Values estimated by a neural network:

Formula	Space group	Functional	max. longitudinal piezo voltage constant g [mV m/N]
SrBaMo2O8	I-4m2	ML-r²SCAN	15
Cs2BaSn2Se6	Fdd2, #43	ML-r²SCAN+rVV10 and r²SCAN	119